# Neural-network predictions for real and hypothetical materials (not calculations)

ML-DFT-r2SCAN run on GdB4 (P4/mbm) finished: R at the reflectance dip = 31.1 %
ML-DFT-r2SCAN run on W₃Fe₅ (Im-3m) finished: R at the reflectance dip = 52.3 %
ML-DFT-r2SCAN run on ZrPdAuGa (F-43m) finished: R at the reflectance dip = 39.9 %
ML-DFT-r2SCAN run on ErFe2Al (Pmma) finished: R at the reflectance dip = 50.2 %
ML-DFT-r2SCAN run on TiIn₄Zn (Cmmm) finished: R at the reflectance dip = 62.1 %
ML-DFT-r2SCAN run on YScGa (P-62m) finished: R at the reflectance dip = 38.5 %
ML-DFT-r2SCAN run on MgZn₆In (P4/mmm) finished: R at the reflectance dip = 75.9 %
ML-DFT-r2SCAN run on TaCrAl (Amm2) finished: R at the reflectance dip = 52.1 %
ML-r²SCAN+rVV10 run on Y₁₂Ni₂Te₆S₇N₃ (I-4) finished: R at the reflectance dip = 24.8 %
ML-DFT-r2SCAN run on Zr₂Nb₄IrRu₂ (Fddd) finished: R at the reflectance dip = 56.1 %
ML-DFT-r2SCAN run on La3Zn4Cu3P2Pd3Au (R-3m) finished: R at the reflectance dip = 42.8 %
ML-DFT-r2SCAN run on Mg₅Sc₅V₈Fe₂ (R3m) finished: R at the reflectance dip = 51.7 %
ML-DFT-r2SCAN run on Y₃In₃PdZn₂ (C2/m) finished: R at the reflectance dip = 43.6 %
ML-DFT-r2SCAN run on Nb2PdSn (Immm) finished: R at the reflectance dip = 49.8 %
ML-DFT-r2SCAN run on Cr₂TiPt (I4/mmm) finished: R at the reflectance dip = 51.2 %
ML-DFT-r2SCAN run on Mg₅Ir₂ (P6₃/mmc) finished: R at the reflectance dip = 49.9 %
ML-DFT-r2SCAN run on Li₂CaGeMoPt₆ (Cmmm) finished: R at the reflectance dip = 55.2 %
ML-DFT-r2SCAN run on MgNiB4 (P4/mmm) finished: R at the reflectance dip = 36.0 %
ML-DFT-r2SCAN run on Ta₂Rh₂In (I4/mmm) finished: R at the reflectance dip = 49.0 %
ML-DFT-r2SCAN run on Ca₂PdAuN (P4/mmm) finished: R at the reflectance dip = 40.3 %
ML-DFT-r2SCAN run on Ca₃CoPtAu (P4/mmm) finished: R at the reflectance dip = 52.0 %
ML-DFT-r2SCAN run on Hf₄Ag₃Te₈As₃S₃ (Amm2) finished: R at the reflectance dip = 37.6 %
ML-DFT-r2SCAN run on Sr2Ca6Ru (Fm-3m) finished: R at the reflectance dip = 50.0 %
ML-DFT-r2SCAN run on Sr₂Cu₂Zn₃ (C2/m) finished: R at the reflectance dip = 50.2 %
ML-r²SCAN+rVV10 run on CuAu₂GeTe₄ (I-4) finished: R at the reflectance dip = 26.1 %
ML-DFT-r2SCAN run on VGa₃ (I4/mmm) finished: R at the reflectance dip = 51.0 %
ML-DFT-r2SCAN run on SrMg₄Au₅ (P4/mmm) finished: R at the reflectance dip = 75.6 %
ML-DFT-r2SCAN run on Ca2Pd3Sn4Al (P-4m2) finished: R at the reflectance dip = 40.2 %
ML-r²SCAN+rVV10 run on Ni₃S₈ (R-3) finished: R at the reflectance dip = 27.4 %
ML-DFT-r2SCAN run on Ta₉FeRe₃Ni₃ (P6₃/mmc) finished: R at the reflectance dip = 53.0 %
ML-DFT-r2SCAN run on Ca₂YSi₂Ge₃ (Pc) finished: R at the reflectance dip = 41.4 %
ML-DFT-r2SCAN run on Ni3Pd (R-3) finished: R at the reflectance dip = 62.8 %